Estimated by a model fitted to DFT

[ML-estimated r2SCAN+rVV10] face-centered cubic gold (111) deposited on monoclinic gadolinium niobate (22-1) (remark: this method failed a lab check: work of separation): ideal work of separation = 0.7 J/m2
[ML-estimated r2SCAN+rVV10] hexagonal close-packed osmium (10-10) deposited on orthorhombic cobalt sulfarsenide (010) (remark: this method failed a lab check: work of separation): ideal work of separation = 2.63 J/m2
[ML-estimated r2SCAN+rVV10] cubic MgPd (110) deposited on H-phase Ti2AlN (0001): ideal work of separation = 3.67 J/m2
[ML-estimated r2SCAN+rVV10] α-Ga (111) deposited on hexagonal Ti2AlC (0001): ideal work of separation = 3.79 J/m2
[ML-estimated r2SCAN+rVV10] hexagonal beryllium (0001) deposited on cubic ZrRh3 (100): ideal work of separation = 4.84 J/m2
[ML-estimated r2SCAN+rVV10] I4/mmm TaNi2(001) on R-3m Bi3Se4(0001): ideal work of separation = 2.26 J/m2
[ML-estimated r2SCAN+rVV10] monoclinic dicopper tin trisulfide (010) deposited on orthorhombic perovskite lanthanum chromite (001): ideal work of separation = 1.44 J/m2
[ML-estimated r2SCAN+rVV10] tetragonal iron platinum (101) deposited on orthorhombic iridium monosilicide (011): ideal work of separation = 3.08 J/m2
[ML-estimated r2SCAN+rVV10] monoclinic hafnium trisulfide (001) deposited on rhombohedral RbLaO2 (10-14): ideal work of separation = 0.49 J/m2
[ML-estimated r2SCAN+rVV10] cubic germanium (110) deposited on chalcopyrite magnesium germanium phosphide (101): ideal work of separation = 1.17 J/m2
[ML-estimated r2SCAN+rVV10] Pm-3m PrCd(100) on Pm-3m BaZrO3(100) (remark: this method failed a lab check: work of separation): ideal work of separation = 1.67 J/m2
[ML-estimated r2SCAN+rVV10] tetragonal molybdenum disilicide (001) deposited on cubic vanadium nitride (100): ideal work of separation = 1.94 J/m2
[ML-estimated r2SCAN+rVV10] α-Ta (100) deposited on cubic TmMg (100): ideal work of separation = 3.02 J/m2
[ML-estimated r2SCAN+rVV10] strontium (001)/zirconia (110) (polar orthorhombic hafnia type) interface (remark: this method failed a lab check: a work of adhesion's change between two substrates): ideal work of separation = 1.21 J/m2
[ML-estimated r2SCAN+rVV10] Cu3Au-type VIr3 (111) deposited on α-Tl (0001): ideal work of separation = 2.28 J/m2
[ML-estimated r2SCAN+rVV10] zircon-type hafnium silicate (101) deposited on monoclinic hafnium triselenide (001): ideal work of separation = 0.45 J/m2
[ML-estimated r2SCAN+rVV10] P63/mmc MoSe2(0001) on F-43m AlSb(110): ideal work of separation = 0.2 J/m2
[ML-estimated r2SCAN+rVV10] cubic zinc sulfide (110) deposited on trigonal Ag2BaS2 (0001): ideal work of separation = 0.58 J/m2
[ML-estimated r2SCAN+rVV10] orthorhombic vanadium monoboride (010) deposited on trigonal dititanium oxide (10-10): ideal work of separation = 5.29 J/m2
[ML-estimated r2SCAN+rVV10] P63/mmc Pr(0001) on P-3m1 Sb2Te(0001): ideal work of separation = 1.84 J/m2
[ML-estimated r2SCAN+rVV10] cubic Cu3Au (100) deposited on cubic cadmium sulfide (100) (remark: this method failed a lab check: work of separation): ideal work of separation = 2.06 J/m2
[ML-estimated r2SCAN+rVV10] tetragonal Nb5Te4 (110) deposited on A15 tungsten (100): ideal work of separation = 2.47 J/m2
[ML-estimated r2SCAN+rVV10] face-centered cubic platinum (110) deposited on cubic argon (100) (remark: this method failed a lab check: work of separation): ideal work of separation = 0.2 J/m2
[ML-estimated r2SCAN+rVV10] body-centered cubic lithium (110) deposited on cubic Pd16S7 (110): ideal work of separation = 2.72 J/m2